Compound, Symmetry, Functional, Predicted band gap [eV]
AgScSe₂, P6̄m2, ML-GW (G0W0@r2SCAN), 1.84
RbC₄H₄O₅N₂SF·H₂O, P1̄, ML-HSE06+D3, 5.55
SrGeTe₂, P2₁/m, ML-hybrid DFT (HSE06), 1.61
C10H10O2S2, P21, ML-hybrid DFT (HSE06), 3.96
ThScCu₂Ge₂, P3̄m1, ML-hybrid DFT (HSE06), 0.00
Sc₂Ti₃Pt₃Cu₂Sn₂Sb₃, P3m1, ML-hybrid DFT (HSE06), 0.51
NaLiNb₂Se₃O₃, Pmn2₁, ML-hybrid DFT (HSE06), 1.50
Na₆TeO₆, R3̄, ML-hybrid DFT (HSE06), 3.76
AgAuIn₂S₄, I4̄, ML-DD-r2SCANH with spin-orbit coupling, 0.99
Mn₃Co₇Rh₄, I4̄2m, ML-hybrid DFT (HSE06), 0.00
CsTl(SO4)2, P-3, ML-DD-r2SCANH with spin-orbit coupling, 6.15
LiAgAu₂Rh₂O₆, Cmcm, ML-DD-r2SCANH with spin-orbit coupling, 1.27
TeI, C2/m, ML-hybrid DFT (HSE06), 1.30
Zn₄Si₁₀O₂₃F₂, C2, ML-HSE06+D3, 6.00
Ba₃Al₂(HPO₃)₆, R3̄, ML-hybrid DFT (HSE06), 7.56
Li₁₀Ba₅Ti₄SiO₂₀, I4̄, ML-hybrid DFT (HSE06), 5.47